Properties predicted by machine learning for materials that may not exist (not simulated directly)

According to ML-r2SCAN+rVV10 with HSE06 band edges, the Re(0001)/Y$_2$Si$_2$O$_7$(110) interface has a φ$_{Bn}$ of 2.3 eV. At the ML model of a dielectric-dependent hybrid with spin–orbit coupling level, the AgNbO$_3$/AgTaO$_3$ heterojunction, strained to PbZrO$_3$ (001) (remark: this method failed a lab check) shows a barrier height for holes going from the first layer to the second layer of 0.3 eV. At the ML-r2SCAN level, ordered Sn$_{0.25}$Ge$_{0.5}$Si$_{0.25}$ (I$\bar{4}$2d) shows an electronic part of the relative permittivity (ε$_{el}$) of 16. At the ML-r2SCAN+rVV10 level, La12AuI15Cl2 (P4) shows a ΔE$_f$ of -1.6 eV per atom. According to ML-r2SCAN, the GdSi$_2$/AlP(110) contact has an interfacial energy per unit area (γ$_{int}$) of 0.1 J/m². According to ML-r2SCAN, Mn$_{10}$Zn$_2$Ga$_4$CoSi$_3$ (Cmcm) has a shear modulus G of 64 GPa. According to an ML model of the study of adsorption in HSE06 (starting from r2SCAN's structures), Co$_3$TiS$_5$(0001) surface (P$\bar{3}$m1) has a HSE06 adsorption energy of OH of 0.9 eV. According to ML-r2SCAN+rVV10, amorphous Ta66Sb18Mg16 oxide (remark: a learned potential made the glass) has a density of 6.9 g/cm3. According to ML-DD-RSH-CAM, Cr on Mo's site in La2Mo2O9 (P-1) (remark: further charges may be stable) has an acceptor ionization energy (0/-1) of 2.9 eV. At the ML-r2SCAN level, PdPt$_7$Si$_2$ (I4/mmm) shows a bulk elastic modulus of 234 GPa. According to ML-HSE06 with spin–orbit coupling, the GaAsSb (Sb content 68.75%)/MgSe heterojunction, strained to In$_{0.425}$Ga$_{0.575}$As (110) (remark: this method failed a lab check) has a barrier height for holes going from the first layer to the second layer of 2.5 eV. At the ML-r2SCAN level, LaRh2Zn2B (P4/mmm) shows an ω$_p$ of 3.1 eV. At the ML-HSE06 level, MgZnSn$_2$Se$_7$ (P$\bar{1}$) shows a predicted bandgap energy of 1.1 eV. At the ML-r2SCAN+rVV10 level, Pd(001) on K-ended KMgF3(001) (cubic perovskite structure) (remark: this method failed a lab check) shows a separation work of 0.4 J/m². At the ML-r2SCAN+rVV10 level, non-crystalline Si$_{0.37}$Te$_{0.06}$Se$_{0.57}$ (remark: a learned potential made the glass) shows a Young's modulus of elasticity of 15 GPa. At the ML-r2SCAN+rVV10 level, Li$_3$BaGe$_2$(010) surface (Cmmm) shows a work function Φ of 2.1 eV. At the ML-r2SCAN+rVV10 with HSE06 band edges level, Sr$_2$B$_2$O$_5$(001) (P2$_1$/c)/RbLaSe$_2$(10$\bar{1}$4) (R$\bar{3}$m) shows a barrier height for holes going from the film to the substrate of -2.1 eV. At the ML-r2SCAN with HSE06's shift level, amorphous Mo57B43 oxide (remark: a learned potential made the glass; this method failed a lab check) shows a predicted Tauc bandgap E$_g$ of 4.1 eV. At the ML-r2SCAN+rVV10 level, La$_2$OsPd(111) surface (Fm$\bar{3}$m) shows a work function Φ of 2.9 eV. According to ML-r2SCAN, a dilute Pd solute in Cr (P63/mmc) has a heat of solution ΔH$_{sol}$ from the pure element of 0.2 eV. According to ML-r2SCAN, the amorphous SiO$_2$/HfO$_2$ interface modified by an oxide layer of 50 at.% Mg and 50 at.% Pr on a cation basis (remark: a learned potential made the glass; this method failed a lab check; the HfO2 is largely crystalline) has a change in threshold voltage of -0.49 V. At the ML-r2SCAN level, a-Ti$_{0.58}$Zr$_{0.29}$Si$_{0.13}$ (remark: a learned potential made the glass) shows a density of 5.2 g/cm3. At the ML-r2SCAN level, YMg$_4$Pt$_2$ (Cmmm) shows an ω$_p$ of 5.5 eV. According to ML-r2SCAN+rVV10 with HSE06 band edges, the CuPd(110)/Sb$_2$O$_3$(100) interface has a φ$_{Bn}$ of 1.4 eV.